These notes report only estimates from a machine-learned model of what the named methods would give, not calculations or measurements. Some random noise has been added.

As for an O–W defect pair (O$_\text{Si}$–W$_\text{i}$) in silicon-I, the complex binding energy for neutral pair from neutral constituents (isolated defects minus complex) with surrogate DFT-HSE06 comes out at 1.7 eV.
Our surrogate DFT-HSE06 estimate of the incremental binding energy (separate cluster and interstitial minus the combined complex, all neutral) for one Zr atom in an interstitial position attached to a vacancy decorated with three B on adjacent substitutional sites in diamond-cubic Ge (Fd-3m) is 4.71 eV.
The surrogate DFT-HSE06 result for the interstitial binding energy (relative to the existing neutral cluster and a distant neutral interstitial, positive if bound) of a vacancy with one Sn on neighbouring lattice sites in diamond-cubic Ge (Fd-3m) with the Mo_i defect attached is 2.4 eV.
Surrogate DFT-HSE06 | the vacancy-dopant cluster Bi4V in diamond-cubic Ge with the Ru interstitial attached | interstitial trapping energy (energy before capture minus energy after, neutral charge states throughout) | 0.55 eV
As for the defect in diamond-cubic germanium made by adding a single Li interstitial to a vacant site bordered by four Sn in substitutional positions, the attachment energy (one extra neutral interstitial joining a neutral cluster, positive if bound) with surrogate DFT-HSE06 comes out at 0.7 eV.
[surrogate DFT-HSE06] The incremental binding energy (separate cluster and interstitial minus the combined complex, all neutral) for a dopant-vacancy complex of composition Mg3V in diamond-cubic Ge (Fd-3m) with an interstitial Na atom attached is 1.5 eV.
The surrogate DFT-HSE06 data give the binding energy (positive if they attract) (between neutral defects) for a defect pair of the Nb interstitial and the Ti interstitial in diamond-cubic Ge as 2.1 eV.
Checked the surrogate DFT-HSE06 interstitial trapping energy (energy before capture minus energy after, neutral charge states throughout) for one C atom in an interstitial position attached to the vacancy-centred Zn2V cluster in diamond-cubic germanium and got 4.3 eV.
The interstitial-to-cluster binding energy for the Pt_i defect attached to a single As4V defect in diamond cubic Si (Fd-3m) (remark: all defects neutral), according to surrogate DFT-HSE06, is 2.13 eV.
For reference, the surrogate DFT-HSE06 total vacancy-dopant binding energy for a vacancy whose nearest neighbours include two S and one Te in Si (remark: all defects neutral) is 8.48 eV.
The predicted pair binding energy for neutral defects (positive means attraction) for the Ca_Si-Au_Ge associate in zincblende SiGe (ordered alloy), using surrogate DFT-HSE06, is 1.7 eV.
The surrogate DFT-HSE06 value of the Eb for neutral pair from neutral constituents (> 0 is attractive) for Fe on Si's site next to Se on Ge's site in zinc-blende SiGe (F-43m, an ordered alloy) is about 2.23 eV.
With the surrogate DFT-HSE06 functional, the total binding energy (fully separated minus clustered, neutral charge states throughout) for the dopant-decorated vacancy Sn2SeV in Ge works out to 3.5 eV.
Entry for Cu on Si's site next to vanadium on Ge's site in zinc-blende SiGe (F-43m, an ordered alloy): surrogate DFT-HSE06 E_b for neutral defects (positive if bound) = 1.57 eV.
The surrogate DFT-HSE06 prediction for the binding energy (isolated defects minus complex) for neutral pair from neutral constituents of the $\mathrm{Cr_{Si}}$-$\mathrm{Sb_{Si}}$ complex in Si is 1.7 eV.
What does surrogate DFT-HSE06 give for the incremental interstitial binding energy of an interstitial Hf atom added to the vacancy-dopant cluster P3V in diamond cubic Si (Fd-3m, cubic) (remark: all defects neutral)? 2.8 eV.
The table lists the surrogate DFT-HSE06 binding energy (positive if they attract) (between neutral defects) for a Li–W defect pair (LiGe–WSi) in zinc-blende Si0.5Ge0.5 (ordered arrangement of the alloy atoms) as 2.67 eV.
